Tl2AlF5 (space group Cmcm) by ML-DFT (r2SCAN) -> formation energy -2.9 eV/atom